| Formula | Theory | Remark | Static dielectric constant |
|---|---|---|---|
| amorphous La63P32Ba5 oxide | ML-DFT-r2SCAN | a learned potential made the glass | 17 |
| amorphous Sb38Te38S24 | ML-DFT-r2SCAN | a learned potential made the glass | 39 |
| glassy (Al<sub>2</sub>O<sub>3</sub>)<sub>0.408</sub>(BaO)<sub>0.366</sub>(SiO<sub>2</sub>)<sub>0.141</sub>(SrO)<sub>0.085</sub> | ML-DFT-r2SCAN | a learned potential made the glass | 10 |
| glassy (Ga<sub>2</sub>O<sub>3</sub>)<sub>0.361</sub>(MgO)<sub>0.639</sub> | ML-DFT-r2SCAN | a learned potential made the glass | 11 |
| amorphous Sc56Hf34Mo10 oxide | ML-DFT-r2SCAN | a learned potential made the glass | 20 |
| glassy HfO<sub>2</sub>–SiO<sub>2</sub>–TiO<sub>2</sub> (65 mol% HfO<sub>2</sub>, 30 mol% SiO<sub>2</sub>, 5 mol% TiO<sub>2</sub>) | ML-DFT-r2SCAN | a learned potential made the glass | 13 |
| amorphous Si93Ba3Al2B2 oxynitride with 41% N | ML-DFT-r2SCAN | a learned potential made the glass | 6.1 |
| amorphous Si62Mo19Al19 oxide | ML-DFT-r2SCAN | a learned potential made the glass | 5.2 |
| glassy Si<sub>51</sub>As<sub>36</sub>Te<sub>13</sub> (at.%) | ML-DFT-r2SCAN | a learned potential made the glass | 14 |
| glassy Hf<sub>0.54</sub>Al<sub>0.38</sub>Zr<sub>0.08</sub>O<sub>1.38</sub>N<sub>0.28</sub> | ML-DFT-r2SCAN | a learned potential made the glass | 17 |
| amorphous Ga64Zn21Sn8Ge7 oxide | ML-DFT-r2SCAN | a learned potential made the glass | 12 |
| glassy SnO<sub>2</sub>–SiO<sub>2</sub> (53 mol% SnO<sub>2</sub>, 47 mol% SiO<sub>2</sub>) | ML-DFT-r2SCAN | a learned potential made the glass | 9 |
| glassy As<sub>26</sub>Se<sub>13</sub>S<sub>61</sub> (at.%) | ML-DFT-r2SCAN | a learned potential made the glass | 8 |
| glassy (SiO<sub>2</sub>)<sub>0.611</sub>(GeO<sub>2</sub>)<sub>0.352</sub>(B<sub>2</sub>O<sub>3</sub>)<sub>0.036</sub> | ML-DFT-r2SCAN | a learned potential made the glass | 4.3 |
| amorphous Zn52Sn25Ge17Ga6 oxide | ML-DFT-r2SCAN | a learned potential made the glass | 13 |
| glassy (Ta<sub>2</sub>O<sub>5</sub>)<sub>0.504</sub>(ZrO<sub>2</sub>)<sub>0.321</sub>(TeO<sub>2</sub>)<sub>0.153</sub>(Bi<sub>2</sub>O<sub>3</sub>)<sub>0.023</sub> | ML-DFT-r2SCAN | a learned potential made the glass | 20 |
| amorphous Si90Lu10 oxide | ML-DFT-r2SCAN | a learned potential made the glass | 4.6 |
| a-La<sub>77</sub>Si<sub>23</sub> (at.%) | ML-DFT-r2SCAN | a learned potential made the glass | 21 |
| glassy Hf<sub>0.96</sub>Zr<sub>0.04</sub>O<sub>0.98</sub>N<sub>0.68</sub> | ML-DFT-r2SCAN | a learned potential made the glass | 24 |
| glassy (Ta<sub>2</sub>O<sub>5</sub>)<sub>0.379</sub>(PbO)<sub>0.303</sub>(ZrO<sub>2</sub>)<sub>0.317</sub> | ML-DFT-r2SCAN | a learned potential made the glass | 21 |
| glassy Ga<sub>2</sub>O<sub>3</sub>–ZnO–In<sub>2</sub>O<sub>3</sub> (27.3 mol% Ga<sub>2</sub>O<sub>3</sub>, 48.5 mol% ZnO, 24.2 mol% In<sub>2</sub>O<sub>3</sub>) | ML-DFT-r2SCAN | a learned potential made the glass | 14 |
| amorphous As38Ge8Sb54 | ML-DFT-r2SCAN | a learned potential made the glass | 31 |
| amorphous Zr76Pb24 oxide | ML-DFT-r2SCAN | a learned potential made the glass | 24 |
| glassy (GeO<sub>2</sub>)<sub>0.37</sub>(SiO<sub>2</sub>)<sub>0.36</sub>(MgO)<sub>0.17</sub>(ZnO)<sub>0.1</sub> | ML-DFT-r2SCAN | a learned potential made the glass | 6.7 |